Estimated by a model fitted to DFT

compound; space group; case; method; E_b (> 0 is attractive) for C(O)^{3+} + Lu(Hf)^{1-} -> (C(O)–Lu(Hf))^{2+} [eV]
o-HfO2; Pca21, no. 29; Lu(Hf)-C(O) pair; ML-HSE06; 0.73